Calculated results with some random noise added

Compound; Case; Method; Remark; E_bind (neutral defects, energy released on pairing) [eV]
zinc blende GaAs; gallium–arsenic divacancy; approximate HSE06 hybrid DFT; "v_As can rearrange into a lower defect; v_Ga can rearrange into a lower defect"; 2.76